Machine-learning estimates, not calculations

Compound, Method, Remark, Result
P63/mmc BaAgP(0001) on P-3m1 La2O2Se(0001), estimated r²SCAN+rVV10, -, work of separation per unit area 0.35 J m⁻²
MgPd (110) on a Tl (10-10) substrate, estimated r²SCAN+rVV10, -, work of separation per unit area 1.4 J m⁻²
TmOI (001) on a Rh2O3 (100) substrate, estimated r²SCAN+rVV10, -, work of separation per unit area 0.85 J m⁻²
Bi4Se3 (0001) on a Ta3N5 (001) substrate, estimated r²SCAN+rVV10, this method failed a lab check: work of separation, work of separation per unit area 0.68 J m⁻²
ScSe (100) on a CsO (011) substrate, estimated r²SCAN+rVV10, this method failed a lab check: work of separation, work of separation per unit area 0.29 J m⁻²
Ir3Si (001) on a PrN (100) substrate, estimated r²SCAN+rVV10, this method failed a lab check: work of separation, work of separation per unit area 2.96 J m⁻²
P-4m2 InGaSb2(001) [zincblende (100)] on Fm-3m SrS(100), estimated r²SCAN+rVV10, -, work of separation per unit area 0.7 J m⁻²
ScAl3 (110) on a BaO (100) substrate, estimated r²SCAN+rVV10, this method failed a lab check: work of separation, work of separation per unit area 1.48 J m⁻²
TaN (11-20) (P-6m2) on an YOF (01-12) substrate, estimated r²SCAN+rVV10, this method failed a lab check: work of separation, work of separation per unit area 1.44 J m⁻²
NiTe2 (0001) on a Rb2O (100) substrate, estimated r²SCAN+rVV10, this method failed a lab check: work of separation, work of separation per unit area 0.46 J m⁻²
InSe (0001) (P-6m2) on a Ba2PCl (0001) substrate, estimated r²SCAN+rVV10, -, work of separation per unit area 0.17 J m⁻²
NdCd (100) on a Gd3NbO7 (010) substrate, estimated r²SCAN+rVV10, this method failed a lab check: work of separation, work of separation per unit area 1.83 J m⁻²
Ti5Si3 (10-10) on a KNdS2 (10-14) substrate, estimated r²SCAN+rVV10, this method failed a lab check: work of separation, work of separation per unit area 1.61 J m⁻²
Bi (0001)/SiC (10−10) (4H type), estimated r²SCAN+rVV10, this method failed its lab check, interface separation energy 1.2 J m⁻²
CaHCl (001) on a Cu3NbSe4 (110) substrate, estimated r²SCAN+rVV10, -, work of separation per unit area 0.34 J m⁻²
Ho (0001) on a rhombohedral Al2O3 (0001) substrate, estimated r²SCAN+rVV10, this method failed a lab check: work of separation, work of separation per unit area 2.11 J m⁻²